Machine-learning estimates, not calculations

- zirconium oxide ZrO2 in P21/c, no. 14, migration of the Si_O–V_O pair, monoclinic, charge state +2: ML-predicted DFT-r2SCAN migration barrier 2.52 eV
- tungsten sulfide WS2 in P63/mmc, no. 194, interstitial Br diffusion, bulk 2H, charge state +3: ML-DFT-r2SCAN migration barrier 1.23 eV
- C1 Si1 in P63mc, no. 186, migration of the Sn_Si–V_Si pair, 4H, charge state +2: ML-predicted DFT-r2SCAN migration barrier 6.56 eV
- gallium oxide Ga2O3 in C2/m, no. 12, migration of the As_Ga–V_Ga pair, β-phase, charge state -1: ML-estimated DFT-r2SCAN migration barrier 3.2 eV
- zinc telluride ZnTe in F-43m, no. 216, interstitial Hf diffusion, zinc-blende, charge state +1: ML-predicted DFT-r2SCAN migration barrier 1.66 eV
- Si in Fd-3m, no. 227, migration of the Re_Si–V_Si pair, diamond-cubic, charge state +1: surrogate DFT-HSE06 migration barrier 2.26 eV
- indium oxide In2O3 in Ia-3, no. 206, interstitial B diffusion, bixbyite, charge state +1: estimated DFT-HSE06 migration barrier 1.82 eV
- calcium fluoride CaF2 in Fm-3m, no. 225, interstitial In diffusion, fluorite-type, charge state +1: ML-estimated DFT-r2SCAN migration barrier 1.22 eV
- zinc sulfide ZnS in F-43m, no. 216, interstitial Pt diffusion, zinc-blende, charge state +1: ML-DFT-r2SCAN migration barrier 0.47 eV
- gallium antimonide GaSb in F-43m, no. 216, migration of the Hf_Ga–V_Ga pair, zinc-blende, charge state +4: ML-predicted DFT-HSE06 migration barrier 1.96 eV
- InGaAs2 in P-4m2, Cr migration by the interstitial mechanism, ordered zinc-blende, charge +3: surrogate DFT-r2SCAN migration barrier 0.99 eV
- aluminum nitride AlN in P63mc, no. 186, migration of the Re_Al–V_Al pair, wurtzite, charge state -3: ML-estimated DFT-HSE06 migration barrier 2.8 eV
- yttrium aluminum oxide Y3Al5O12 in Ia-3d, no. 230, migration of the I_O–V_O pair, garnet, charge state +1: surrogate DFT-r2SCAN migration barrier 3.65 eV
- C in Fd-3m, no. 227, migration of the Si_C–V_C pair, diamond-cubic, charge state -1: surrogate DFT-HSE06 migration barrier 7.72 eV
- lithium tantalum oxide LiTaO3 in R3c, no. 161, interstitial Ca diffusion, rhombohedral, charge state +2: ML-estimated DFT-r2SCAN migration barrier 2 eV
- F1 O1 Y1 in R-3m, no. 166, migration of the Ca_Y–V_Y pair, rhombohedral, charge state -4: estimated DFT-HSE06 migration barrier 2.83 eV